# Surrogate-model predictions for materials that may not exist (not calculations)

crystal; functional; specific interfacial energy [J/m2]
CoAl on InAlAs2(110); ML-r2SCAN; 1.4
MnSi on β-Ga2O3(-201); ML-r2SCAN; 1.3
In2AsP(001)–WN interface; ML-r2SCAN; -1.0
Si(001)–AuGa2 interface, with segregated Te; ML-r2SCAN; 0.8